Estimates, from a fitted model

For each compound: ML-estimated characteristic Debye temperature [K]; ML-estimated enthalpy of formation ΔH_f [eV per atom]
Nb₃Co (Pm3̄n, No. 223) = 402 -0.09
Li₃AuH₄ = 349 -0.31
BaCuSi3 = 408 -0.33
Rh₁₅Ir₂S₁₄.₃Pd₀.₇ = 326 -0.47
YFe₄Si₃AsO₁₀ = 492 -2.37
AuP₂ = 284 -0.13
CeNi₂P₂ = 376 -1.05
BaMo₂P₂ (I4/mmm, No. 139) = 341 -0.78
Ba3ZnPtO6 = 324 -2.24
KCoP = 274 -0.52
YGaPt = 235 -1.08
Gd2Ni3Si5 = 423 -0.77
AgPSe₃ = 146 -0.18
Rb₁₂Nd₂Ga₂Fe₉O₂₁ = 301 -1.94
Ca5Nb3O12F (P63/m) = 474 -3.30
ZrCo₀.₀₆Fe₀.₉₄Si = 481 -0.77